Estimates, from a fitted model

For each compound: ML-estimated bandgap [eV]; ML-estimated Debye characteristic temperature [kelvins]
Y0.3La0.7Sb2O4Cl is 2.47 310
Ba0.9Pb2.1FeS4Cl is 1.13 199
Ba2AlScO5 is 5.03 411
MnCd2O2 is 1.35 281
MgO0.95S0.05 is 7.15 902
SnB1.99Sb0.01O3F2 is 5.10 447
AgGaTe0.4Se0.6S (space group Cc) is 1.97 212
RuSb1.9Sn0.1 is 0.29 318
NaTm(PS3)2 is 2.69 242
ordered InAs0.75P0.25 is 0.59 253
Bi0.85Pd0.15TlO2 is 1.77 163
Ga2Ge2S5 is 2.29 264
HgIn2S3Te is 1.79 178
Tm3BiS6 is 1.53 253
Lu2Al3Ag3S9 is 2.84 251
K6Cu(TeO5)2 is 2.46 329
Nd2EuO4 is 2.23 350
LiGa0.42In0.58Te2 is 1.80 183
KEr0.95Ho0.05S2 is 3.92 293
NaNb(PS3)2 is 1.86 230
BaCa2Cl2O2 is 5.75 327
Zn0.024Cd0.776In2.1Ag0.1Te4 is 1.03 162
Sr4WN4Cl2 is 2.92 257
AgAl0.95Ga0.05Te2 is 2.16 186
TeH7IO10 is 3.61 294
Fe1.9Bi3.1S7 is 0.62 215
Ca3NaSn2O6 (space group C2/c) is 3.23 373
Mg0.78Ni0.22Co2O4 is 1.73 543
Ga1.3In0.7HgSe4 is 1.81 192
Sm2Mn3Bi4O12 is 1.84 296
Na2Cd(SnSe3)2 (space group Cc) is 2.09 157
DyH3 is 2.55 428